Approximate values from a learned model (not first-principles results).

Compound & Space group & Theory & Estimated energy band gap [eV] \\
\hline
Gd5Ru2 & C2/c & ML-DFT (r2SCAN) & 0.0 \\
BaRhYTiO6 & Pc & ML-DFT (r2SCAN) & 1.4 \\
Y2CoSi6 & Cmmm & ML-DFT (r2SCAN) & 0.0 \\
Cs2Ga2As2O7 & Imm2 & ML-DFT (r2SCAN) & 4.1 \\
Ni2Cu8Au & C2/m & ML-DFT (r2SCAN) & 0.0 \\
Ca5Te4Se & Immm & ML-r2SCAN+rVV10 & 1.9 \\
CoPt5 & P-62m & ML-DFT (r2SCAN) & 0.0 \\
Sr6Mn2Zn10Pd16I3 & Amm2 & ML-DFT (r2SCAN) & 0.0 \\